Surrogate-model predictions

## orthorhombic Al₄CO₄(110) covered by trigonal Ni₂In₃(101̄0)
ML-predicted r2SCAN+rVV10 results
remark: this method failed a lab check: work of separation
work of separation (WoS): 0.7 J/m²

## fcc Pd(100) covered by hexagonal Sc₅Si₃(101̄0)
ML-predicted r2SCAN+rVV10 results
work of separation (WoS): 4.66 J/m²

## bcc Li(100) covered by C15 HfMo₂(100)
ML-predicted r2SCAN+rVV10 results
work of separation (WoS): 2.24 J/m²

## orthorhombic BaCO₃(001) covered by trigonal SrSb₂O₆(112̄0)
ML-predicted r2SCAN+rVV10 results
work of separation (WoS): 0.55 J/m²

## hexagonal MgB₂(0001) covered by bcc Mo(100)
ML-predicted r2SCAN+rVV10 results
work of separation (WoS): 5.77 J/m²

## hexagonal NbN(101̄1) covered by cubic TiRu(100)
ML-predicted r2SCAN+rVV10 results
work of separation (WoS): 4.22 J/m²

## rhombohedral RbSmS₂(0001) covered by cubic YH₂(111)
ML-predicted r2SCAN+rVV10 results
remark: this method failed a lab check: work of separation
work of separation (WoS): 0.14 J/m²

## ferroelectric orthorhombic ZrO₂(100) covered by body-centered tetragonal In(001)
ML-predicted r2SCAN+rVV10 results
remark: this method failed a lab check: work of separation
work of separation (WoS): 0.42 J/m²

## orthorhombic PbCl₂(100) covered by Heusler Co₂MnGe(100)
ML-predicted r2SCAN+rVV10 results
remark: this method failed a lab check: work of separation
work of separation (WoS): 1.04 J/m²

## rock-salt InTe(111) covered by Mn5Si3-type Y₅Si₃(0001)
ML-predicted r2SCAN+rVV10 results
work of separation (WoS): 2.22 J/m²

## trigonal SrMg₂Sb₂(101̄1) covered by hexagonal Sr(0001)
ML-predicted r2SCAN+rVV10 results
remark: this method failed a lab check: work of separation
work of separation (WoS): 0.73 J/m²

## TiSi₂(010) (Cmcm) covered by tetragonal CrO₂(100)
ML-predicted r2SCAN+rVV10 results
work of separation (WoS): 2.79 J/m²

## cubic LaSn₃(100) covered by tetragonal Nb₄N₅(001)
ML-predicted r2SCAN+rVV10 results
work of separation (WoS): 2.1 J/m²

## Ba(110)/rock salt-structured LiCl(110) interface
ML-predicted r2SCAN+rVV10 results
remark: this method failed a lab check: a work of adhesion's change between two substrates
interfacial cleavage energy: 0.48 J/m²

## cubic Nb₃Al₂C(100) covered by tetragonal HfSiS(001)
ML-predicted r2SCAN+rVV10 results
work of separation (WoS): 1.69 J/m²

## Ga(010) on Li3PO4(110) (lithiophosphate structure)
ML-predicted r2SCAN+rVV10 results
remark: this method failed a lab check: a work of adhesion's change between two substrates
interfacial cleavage energy: 0.36 J/m²

## hexagonal ZnS(101̄0) [4H polytype] covered by rhombohedral KLaO₂(0001)
ML-predicted r2SCAN+rVV10 results
work of separation (WoS): 0.29 J/m²

## tetragonal CuGaS₂(110) covered by tetragonal Ni₂B(101)
ML-predicted r2SCAN+rVV10 results
remark: this method failed a lab check: work of separation
work of separation (WoS): 1.88 J/m²

## orthorhombic Pd₂B(010) covered by β-Mo₂N(001)
ML-predicted r2SCAN+rVV10 results
work of separation (WoS): 2.73 J/m²

## bcc Cr(110) covered by tetragonal Mo₃B₂(201)
ML-predicted r2SCAN+rVV10 results
work of separation (WoS): 5.06 J/m²

## fluorite CaF₂(110) covered by cubic TbHg(110)
ML-predicted r2SCAN+rVV10 results
remark: this method failed a lab check: work of separation
work of separation (WoS): 1.07 J/m²

## rock-salt KF(100) covered by tetragonal Th₂N₂Te(101)
ML-predicted r2SCAN+rVV10 results
work of separation (WoS): 0.69 J/m²

## trigonal Ho₂O₂Se(011̄1) covered by hexagonal TiSe(101̄0)
ML-predicted r2SCAN+rVV10 results
remark: this method failed a lab check: work of separation
work of separation (WoS): 0.78 J/m²

## P4/mmm MnIr(110) on Pm-3n Nb3Sn(110)
ML-predicted r2SCAN+rVV10 results
work of separation (WoS): 4.67 J/m²

## Fm-3m CaTe(100) on P42/mnm TiO2(100)
ML-predicted r2SCAN+rVV10 results
work of separation (WoS): 0.82 J/m²

## rutile IrO₂(100) covered by cementite-type Cr₃C(010)
ML-predicted r2SCAN+rVV10 results
work of separation (WoS): 6.07 J/m²

## hexagonal WSe₂(0001) covered by MAX-phase Zr₂InN(0001)
ML-predicted r2SCAN+rVV10 results
remark: this method failed a lab check: work of separation
work of separation (WoS): 1.79 J/m²

## fcc Au(100) covered by hexagonal NbN(101̄1)
ML-predicted r2SCAN+rVV10 results
work of separation (WoS): 3.38 J/m²

## I4/mmm In(101) on Pm-3m NbRh3(110)
ML-predicted r2SCAN+rVV10 results
work of separation (WoS): 3.87 J/m²

## hexagonal Mg(101̄0) covered by cubic ScAs(100)
ML-predicted r2SCAN+rVV10 results
work of separation (WoS): 1.06 J/m²

## Fm-3m HoTe(100) on F-43m TaRuSb(110)
ML-predicted r2SCAN+rVV10 results
remark: this method failed a lab check: work of separation
work of separation (WoS): 1.82 J/m²

## Cmcm TiSi2(010) on P-6m2 WC(11-20)
ML-predicted r2SCAN+rVV10 results
work of separation (WoS): 4.3 J/m²